crystal  functional  remark  n-type Schottky barrier [eV]
Cmcm ScGe2(010) on P-3m1 Sm2O2Se(01-11)  ML-r²SCAN+rVV10 with HSE06 band edges  this method failed a lab check; 4f levels left out  0.7